Read every value below as a machine-learned estimate of what the stated method would give, not as a calculation or measurement. Some random noise has been added.

The total cluster binding energy obtained with ML-HSE06 for a vacancy with three Se and one S on neighbouring lattice sites in silicon (remark: all defects neutral) is about 10.62 eV.
ML-HSE06 puts the complex binding energy (sum of the two neutral formation energies minus that of the neutral pair) for Si at a site normally held by O as a nearest neighbour of the Ru interstitial in HfO2 (Pca21) at 3.8 eV.
The ML-HSE06 functional places the complex binding energy (sum of the two neutral formation energies minus that of the neutral pair) for the first-neighbour pair formed by a single Pd atom replacing Hf and substitutional Ti on the Si site in hafnon, HfSiO4 at about 0.7 eV.
The pair binding energy (energy of the isolated neutral defects minus that of the neutral pair) obtained with ML-HSE06 for a defect pair in bixbyite Sc2O3 with substitutional Se on the O site next to interstitial Ti is 0.3 eV.
The ML-HSE06 defect binding energy (pair and separate parts all uncharged, positive means bound) for interstitial Ag and the P-on-O substitution on neighbouring sites in β-Ga2O3 is about 1.33 eV.
For an extra Nb atom between lattice sites directly beside Au substituting for Mo in MoS2 (P63/mmc), the neutral-pair binding energy expected from ML-HSE06 is 5.25 eV.
